# A fitted model's guesses

triclinic K2Mg3Se4 [P1, no. 1] | ML-r2SCAN+rVV10 | ε(0) 8.5
monoclinic ordered Mg0.5Hg0.5S [Cm, no. 8] | ML-DFT-r2SCAN | ε(0) 11.7